Machine-learning estimates, not calculations

{"compound": "HfZrO4", "space_group": "Pc", "system": "Mg_Hf-Cu_i complex, an ordered alloy", "method": "ML-estimated HSE06", "binding energy (positive if they attract) (Mg_Hf(-1) + Cu_i(+2) → Mg_Hf–Cu_i(+1)) [eV]": 1.46}
{"compound": "quartz-type GeO2", "system": "complex of an As atom occupying a Ge site and Lu at a Ge site", "method": "ML-predicted HSE06", "binding energy at E_F = the conduction band's bottom [eV]": 0.16}
{"compound": "4H-SiC", "space_group": "P63mc", "system": "O on C's site next to interstitial Be", "method": "surrogate HSE06", "fixed-charge binding energy for O_C(+1) + Be_i(0) → O_C–Be_i(+1) [eV]": 1.21}
{"compound": "β-Ga2O3", "system": "S substituting for O next to interstitial Fe", "method": "ML-estimated HSE06", "charge-neutral pair binding energy [eV]": 0.05}
{"compound": "InP", "space_group": "F-43m", "system": "interstitial C diffusion, zinc-blende, charge +4", "method": "ML-estimated r2SCAN", "migration energy [eV]": 1.77}
{"compound": "GaN", "space_group": "P63mc", "system": "Ta hopping via vacancies, wurtzite, on Ga's site, paired with a vacancy of Ga, charge -1", "method": "surrogate r2SCAN", "activation energy for migration [eV]": 2.72}
{"compound": "c-In2O3", "system": "Se on O's site next to interstitial O", "method": "ML-estimated HSE06", "energy lowering upon pairing, Se_O(0) + O_i(0) → Se_O–O_i(0) [eV]": 0.55}
{"compound": "θ-Al2O3", "system": "nearest-neighbour pair of Ti substituting for Al and Ga at a site normally held by Al", "method": "ML-estimated HSE06", "pair binding energy (Ga_Al(0) + Ti_Al(-1) → Ga_Al–Ti_Al(-1)) [eV]": 0.09}
{"compound": "silicon", "system": "palladium at a silicon site paired with a Fe_i interstitial", "method": "ML-estimated HSE06", "binding energy (attraction positive) for Pd_Si(0) + Fe_i(+1) → Pd_Si–Fe_i(+1) [eV]": 0.71}
{"compound": "rutile TiO2", "system": "interstitial Cu atom with charge +3", "method": "ML-r2SCAN", "migration energy [eV]": 0.47}
{"compound": "MgO", "space_group": "Fm-3m", "system": "Ge atom at an interstitial site in the +4 charge state, rock-salt", "method": "estimated HSE06", "long-range migration barrier [eV]": 2.39}
{"compound": "β-Si3N4", "system": "nearest-neighbour pair of Ga at a site normally held by Si and one Re atom in place of a host Si atom", "method": "surrogate HSE06", "binding energy evaluated at mid-gap [eV]": 0.63}